Machine-learning estimates, not calculations

formula & method & remark & separation work [J/m2] \\
\hline
I4/mmm NbGa3(101) on Fm-3m Fe3Si(100) & surrogate r2SCAN+rVV10 & - & 3.8 \\
Fd-3m C(100) on P21/m ZrSe3(001) & surrogate r2SCAN+rVV10 & - & 1.2 \\
I4/mmm NbGa3(001) on P4/nmm LaCuOSe(102) & surrogate r2SCAN+rVV10 & this method failed a lab check: work of separation & 1.2 \\
tetragonal TiSb$_2$(101)/hcp Os(10$\bar{1}$0) interface & surrogate r2SCAN+rVV10 & - & 3.5 \\
I4/mcm TiSb2(110) on Fm-3m YSe(100) & surrogate r2SCAN+rVV10 & - & 1.3 \\
Pm-3n V3Ge(110) on P-62m Yb3Si5(10-11) & surrogate r2SCAN+rVV10 & - & 4.3 \\
Pnma Ba3GeO(010) on Fm-3m LiBr(100) & surrogate r2SCAN+rVV10 & - & 0.6 \\
monoclinic Ga$_2$O$_3$(100)/orthorhombic PtGeSe(100) interface & surrogate r2SCAN+rVV10 & - & 0.7 \\
CrB-type TaB(111)/AlB2-type ThNi$_2$(10$\bar{1}$1) interface & surrogate r2SCAN+rVV10 & - & 3.8 \\
fluorite ThO$_2$(111)/α-BaCu$_2$S$_2$(101) interface & surrogate r2SCAN+rVV10 & - & 0.6 \\
rhombohedral In$_6$WO$_{12}$(0001)/rhombohedral CaGa$_2$As$_2$(10$\bar{1}$4) interface & surrogate r2SCAN+rVV10 & - & 0.9 \\
cubic ScB$_{12}$(100)/tetragonal ZrO$_2$(100) interface & surrogate r2SCAN+rVV10 & this method failed a lab check: work of separation & 2.1 \\
Pnma NiSi(111) on P-6m2 LiPd(10-10) & surrogate r2SCAN+rVV10 & - & 3.3 \\
Fd-3m LuIr2(110) on Fm-3m AgCl(110) & surrogate r2SCAN+rVV10 & this method failed a lab check: work of separation & 2.2 \\
hexagonal Ta$_2$AlC(0001)/hexagonal Tc(10$\bar{1}$0) interface & surrogate r2SCAN+rVV10 & - & 5.9 \\
hexagonal Dy(0001)/cubic Li$_2$Se(111) interface & surrogate r2SCAN+rVV10 & this method failed a lab check: work of separation & 0.8 \\
Pa-3 PdSb2(111) on P-3m1 PtS2(0001) & surrogate r2SCAN+rVV10 & this method failed a lab check: work of separation & 0.9 \\
bcc Nb(100)/γ-AgI(110) interface & surrogate r2SCAN+rVV10 & this method failed a lab check: work of separation & 1.9 \\
C2/m Ni3Sn4(001) on Pm-3m HfRu(100) & surrogate r2SCAN+rVV10 & - & 3.5 \\
hexagonal Pm(0001)/cubic MgAu(110) interface & surrogate r2SCAN+rVV10 & - & 2.2 \\
hexagonal K$_3$P(10$\bar{1}$0)/palmierite-type Ba$_3$V$_2$O$_8$(0001) interface & surrogate r2SCAN+rVV10 & - & 0.8 \\
tetragonal V$_3$B$_2$(100)/cubic Li$_3$Sb(100) interface & surrogate r2SCAN+rVV10 & this method failed a lab check: work of separation & 2.2 \\
tetragonal Ti$_3$Ge(110)/tetragonal Ta$_2$B(211) interface & surrogate r2SCAN+rVV10 & - & 4.1 \\
Ccce AuSn4(001) on Pnma HfSi(001) & surrogate r2SCAN+rVV10 & - & 1.8 \\